A fitted model's guesses for possibly hypothetical materials.

When the Si$_{0.5}$Ge$_{0.5}$/Si$_{0.8125}$Ge$_{0.1875}$ interface, strained to Si (110) is calculated with ML-HSE06+SOC (remark: this method failed a lab check), the ΔE$_c$ (Si$_{0.8125}$Ge$_{0.1875}$ relative to Si$_{0.5}$Ge$_{0.5}$) is -0.1 eV.